V2Rh3Cr2 (space group C2/m, #12) by ML-r²SCAN → Debye temperature θD 440 K
BaIn2O4 (space group I41/amd, #141) by ML-r2SCAN+U → me*[001] 0.32 m0
Ba3EuP8Pd6Rh2 (space group P-6m2, #187) by ML-r²SCAN → imaginary dielectric function ε2 (interband only) at 1.5 eV 14.3
YAlMoO6 (space group P21, #4) by ML-r²SCAN → D_calc 5.06 g/cm^3
Y7V8O24 (space group Cm, #8), (100)-oriented surface, from the bulk band edges by ML-HSE06 → CBM depth below vacuum 2.99 eV
non-crystalline Co0.43Fe0.33Y0.24 by ML-r²SCAN (remark: a learned potential made the glass) → average bond length 2.793 angstrom
MgSnOxNy glass (Mg:Sn = 75:25, O:N = 50:50) by ML-r2SCAN+rVV10 (remark: a learned potential made the glass) → average cation CN 4.65
BaGaH5 (space group Pna21, #33) by ML-r²SCAN → stiffness coefficient c13 18 GPa
amorphous Zr77Sb23 oxide by ML-r2SCAN with HSE06's shift (remark: a learned potential made the glass; this method failed a lab check) → RI at 633 nm 2.155
K3Ni2F7 (space group I4/mmm), at 300 K by ML-r2SCAN+U → 100 × κC/(κP + κC) 13.7
Sr3Ga2HfO8 (space group P-3m1) by ML-r²SCAN → gap to the next-higher conduction band 1.14 eV
ordered In0.5Al0.5F3 (space group R-3, #148) by ML-r²SCAN → refractive index anisotropy (Δn) 0.009